These calculated values have been blurred a little, so none is exact

1. rutile GeO2, nearest-neighbor pair of Sb at a Ge site and Al substituting for Ge: approximate HSE06 energy gain upon Al_Ge(-1) + Sb_Ge(+1) → Al_Ge–Sb_Ge(0) 0.35 eV
2. α-Al2O3 (R-3c), nearest-neighbour pair of substitutional La on the Al site and Si at a site normally held by Al: approximate HSE06 stabilization energy of the pair in La_Al(0) + Si_Al(-1) → La_Al–Si_Al(-1) 0.9 eV
3. alpha-quartz SiO2 (P3221), Ge_Si substitution next to a K_i interstitial: approximate HSE06 (remark: the host may rearrange around Ge_Si–K_i(-1); the host may rearrange around K_i(-1)) binding energy (positive if they attract) (Ge_Si(0) + K_i(-1) → Ge_Si–K_i(-1)) 2.9 eV
4. diamond cubic Si (Fd-3m), N_Si-Pt_Si pair: approximate HSE06 (remark: N_Si–Pt_Si(-1) has rearranged away from the named sites) fixed-charge binding energy for N_Si(0) + Pt_Si(-1) → N_Si–Pt_Si(-1) 2.03 eV